Output of a DFT surrogate for real and hypothetical materials (not first-principles results)

When BeRu in contact with a-Al2O3 is calculated with ML-r2SCAN (remark: a learned potential made the glass; this method failed a lab check), the effective work function is 4.24 eV. We ran ML-r2SCAN on C3NTe4Y8 (R-3m) and found that its estimated bandgap energy is 0.00 eV. We ran ML-r2SCAN+rVV10 on Cd2Be3Se4S (P1) and found that its isotopically pure average lattice thermal conductivity at 300 K (r2SCAN, BTE) is 7.5 W/m-K. When a (1 1 -3)-oriented surface of Zr3Ag2Ga4 intermetallic (C2/m) is calculated with ML-r2SCAN, the E_vac − EF is 4.25 eV.